Machine-learning estimates for known or invented materials (not first-principles results).

[ML-r2SCAN with HSE06 band edges] VH2 on O-terminated diamond(111) (remark: this method failed a lab check): φBn = 3.6 eV
[ML-r2SCAN on a learned potential's paths] WCu2S7 [Cm, no. 8], tungsten vacancy migration, ion charge: 2, path: the easiest: Em = 1.8 eV
[ML-r2SCAN+U] SnMnCaO4 [Imma, no. 74] (remark: without LO-TO splitting): highest-frequency Γ mode without LO–TO splitting = 623 cm^-1
[ML-DFT (PBEsol)] Co3Os3SiP2 [P-62m], (20-21) surface: surface formation energy = 2.3 J/m^2
[ML-r2SCAN meta-GGA] SnI4 [P21/c, no. 14]: optical dielectric constant calculated with r2SCAN = 4.3
[ML-r2SCAN meta-GGA] Ti4Zn3IrSr2 [P-4m2, no. 115]: plasma frequency = 2.2 eV
[ML-HSE06 hybrid DFT] ordered In0.5Al0.5N [I-42d, no. 122], Si(Al) center (remark: further charges may be stable): (0/1+) thermodynamic transition level above the valence band edge = 2.6 eV
[an ML model of a dielectric-dependent hybrid+SOC] PbHfO3/AgSbO3 on LaAl0.75Sc0.25O3(001) (remark: this method failed a lab check): valence band offset ΔEv (positive if lower in AgSbO3) = 0.3 eV
[ML-r2SCAN+rVV10 with HSE06 band edges] TiN(001) on CaCO3(10−14) (calcite structure): φBn = 2.2 eV
[ML-r2SCAN with HSE06 band edges] MgSn(BO3)2 [R-3], Al on Mg's site, in the growth that favours it most (remark: further charges may be stable): defect formation energy at mid-gap = 0.0 eV
[ML-r2SCAN meta-GGA] (0001)-oriented ErNaTe2 surface [R-3m, no. 166], from the bulk band edges (remark: 4f levels left out): valence band maximum below the vacuum level = 3.0 eV
[ML-r2SCAN meta-GGA] TaPa5Nd3LiO20 [P-1, no. 2]: hole effective mass = 2.7 m_e
[ML-HSE06 hybrid DFT] PtTeO4 [C2/c, no. 15]: estimated energy gap = 2.6 eV
[an ML model of a dielectric-dependent hybrid+SOC] junction between β-(Al0.75Ga0.25)2O3 and β-(Al0.375Ga0.625)2O3 on β-Al0.5In0.25Ga1.25O3(−201) (remark: this method failed a lab check): valence band offset ΔEv (positive if lower in β-Al0.75Ga1.25O3) = -0.3 eV
[ML-r2SCAN meta-GGA] InGaP2(110) contacted by Ni2Si: interfacial energy = 1.3 J/m^2
[ML-r2SCAN+rVV10] Ca2InS4 [P-1]: heat of formation = -1.6 eV atom⁻¹
[ML-HSE06 hybrid DFT] TiNiF6 [R-3, no. 148]: ε_inf = 2.5
[ML-r2SCAN meta-GGA] Y2O [P-4m2]: compression modulus = 74 GPa
[ML-r2SCAN meta-GGA] (210)-oriented Ni21Pr2B6 surface [Fm-3m, no. 225]: surface formation energy = 2.1 J/m^2
[ML-r2SCAN with HSE06 band edges] SnIn3ZnP5 [C222, no. 21], V(In) center, in the growth that favours it most (remark: further charges may be stable): defect formation energy at mid-gap = 2.3 eV
[ML-HSE06 hybrid DFT] CdSeHBr [P63mc, no. 186]: estimated energy gap = 2.9 eV
[ML-r2SCAN meta-GGA] crystalline Hf3NbN4 on amorphous ZrO2, with 4.5 interfacial O atoms per nm² (remark: a learned potential made the glass): unrelaxed W_sep = 5.5 J/m^2
[ML-r2SCAN+rVV10] amorphous Sb11Ge21Te68 (remark: a learned potential made the glass): mass density = 5.6 g cm⁻³
[ML-r2SCAN meta-GGA] amorphous SiO2/HfO2 with a mixed-oxide dipole layer (50% V, 50% Ti) (remark: a learned potential made the glass; this method failed a lab check; the HfO2 is largely crystalline): Vt shift = -0.21 V